A fitted model's guesses for real and hypothetical materials

- rhombohedral Rb2Mn3(HAsO3)4 [R-3m]: ML-r2SCAN+U distance to the next valence band of its spin 0.01 eV
- tetragonal V-Pd-Cu compound V2Pd5Cu [I4/mmm]: ML-r²SCAN interband ε2 (5 eV) 6.5
- Sr3Ni2Y4 [C2/m]: ML-r²SCAN interband ε2 (1.25 eV) 22
- monoclinic strontium magnesium zinc phosphide Sr2Mg3ZnP4 [C2/m]: ML-r2SCAN shifted to the HSE06 gap efficiency of an ideal solar cell 0.5 μm thick by direct absorption 14 %
- Ca3PtZn [P21/m]: ML-r²SCAN reflectance (633 nm) 63 %
- orthorhombic strontium calcium copper oxide SrCaCuO3 [Imm2]: ML-r²SCAN Debye temperature of the mean phonon frequency 542 K
- hexagonal Ca-Au-Mn compound CaAuMn [P6_3/mmc]: ML-r²SCAN cohesive energy with spin-orbit coupling 3.5 eV/atom
- triclinic Ta6CrInN4O28 [P-1]: ML-r2SCAN+rVV10 volume 13 Å³/atom
- orthorhombic Ag-Au-Hf compound AgAuHf [Cmcm]: ML-r²SCAN width of hyperbolic range 0.00 eV
- CsMg6(BH4)H12 [P-1]: ML-r²SCAN density 1.8 g/cm³
- cubic Ra2SeS [F-43m]: ML-r²SCAN volume 41 Å³/atom
- Pb (001)/SrF2 (110) interface: ML-r2SCAN+rVV10 (remark: this method failed a lab check) work of adhesion (at most twice the metal's surface energy) 0.29 J/m²